formula; theory; remark; estimated gap with tail states [eV]
glassy Mg–Si–La–O (18 at.% Mg, 13.1 at.% Si, 9.8 at.% La and 59 at.% O); ML-HSE; a learned potential made the glass; 5.4
glassy Si–Sr–Ti–O (23.7 at.% Si, 7.9 at.% Sr, 4.3 at.% Ti and 64 at.% O); ML-r²SCAN; a learned potential made the glass; 3.4